# Output of a DFT surrogate for possibly hypothetical materials (not simulated directly)

ML-r2SCAN meta-GGA run on trigonal GeC3O8 (10-10) [P3_221, no. 154], from the bulk band edges finished: ionization potential (IP) = 9.6 eV
ML-HSE06 hybrid DFT run on AcIF2 [P-3m1], (10-10) surface, from the bulk band edges finished: ionization potential (IP) = 6.9 eV
ML-HSE06 hybrid DFT run on orthorhombic Sm2GeB2O8 (021) [Pbcn, no. 60], from the bulk band edges (remark: 4f levels left out) finished: ionization potential (IP) = 8.1 eV
ML-r²SCAN+U run on beta-nickel pyrophosphate (110), from the bulk band edges finished: ionization potential (IP) = 7.7 eV
ML-HSE06 hybrid DFT run on trigonal indium oxide (In2O3) [P31c, no. 159], (10-10) facet, from the bulk band edges finished: ionization potential (IP) = 7.4 eV
ML-HSE06 hybrid DFT run on GaHfSbO6 [P42nm], (110) surface, from the bulk band edges finished: ionization potential (IP) = 9.0 eV
ML-r2SCAN meta-GGA run on cubic Sr2TmNbO6 (111) [Fm-3m, no. 225], from the bulk band edges (remark: 4f levels left out) finished: ionization potential (IP) = 3.3 eV
ML-r2SCAN meta-GGA run on SnGeO3 [P21/c], (11-1) surface, from the bulk band edges finished: ionization potential (IP) = 5.6 eV
ML-HSE06 hybrid DFT run on Y(SeO4)(OH) [P21/c], (100) surface, from the bulk band edges finished: ionization potential (IP) = 8.9 eV
ML-HSE06 hybrid DFT run on orthorhombic Zn5As2S10 (101) [C222, no. 21], from the bulk band edges finished: ionization potential (IP) = 6.6 eV
ML-r²SCAN+U run on BiCr(SeO3)3 [P212121], (010) surface, from the bulk band edges finished: ionization potential (IP) = 7.0 eV
ML-HSE06 hybrid DFT run on Mn2Al2Si3Bi2HO15 [P-1], (11-2) surface, from the bulk band edges finished: ionization potential (IP) = 6.8 eV
ML-HSE06 hybrid DFT run on Hg3As2H2Au4O4 [C2/c], (100) surface, from the bulk band edges finished: ionization potential (IP) = 5.6 eV
ML-r2SCAN meta-GGA run on orthorhombic Ra2ThO4 (010) [Pbam, no. 55], from the bulk band edges finished: ionization potential (IP) = 3.5 eV
ML-HSE06 hybrid DFT run on orthorhombic copper scandium oxide (CuScO2) [Pna2_1, no. 33], (010) facet, from the bulk band edges finished: ionization potential (IP) = 5.5 eV
ML-r2SCAN meta-GGA run on tetragonal Sr2RhH5 (107) [I4mm, no. 107], from the bulk band edges finished: ionization potential (IP) = 3.1 eV
ML-HSE06 hybrid DFT run on trigonal CaZn2F6 (0001) [P-31m, no. 162], from the bulk band edges finished: ionization potential (IP) = 9.6 eV
ML-HSE06 hybrid DFT run on orthorhombic YMgTiN3 (101) [Pnma, no. 62], from the bulk band edges finished: ionization potential (IP) = 4.2 eV
ML-HSE06 hybrid DFT run on orthorhombic Mg2CuO3 (103) [Immm, no. 71], from the bulk band edges finished: ionization potential (IP) = 5.4 eV
ML-HSE06 hybrid DFT run on orthorhombic Cs3VO2S2 (100) [Imm2, no. 44], from the bulk band edges finished: ionization potential (IP) = 4.5 eV
ML-HSE06 hybrid DFT run on orthorhombic vanadyl arsenate (VO(AsO4)) [Pnma, no. 62], (101) facet, from the bulk band edges finished: ionization potential (IP) = 9.3 eV
ML-r²SCAN+rVV10 run on rhombohedral ordered MgSe0.75S0.25 (0001) [R-3m, no. 166], from the bulk band edges finished: ionization potential (IP) = 6.3 eV
ML-r2SCAN meta-GGA run on monoclinic Ba17V6Te3Se2O33 (101) [C2/m, no. 12], from the bulk band edges finished: ionization potential (IP) = 3.8 eV
ML-r²SCAN+U+rVV10 run on hexagonal cesium nickel bromide (CsNiBr3) [P6_3/mmc, no. 194], (11-20) facet, from the bulk band edges finished: ionization potential (IP) = 6.5 eV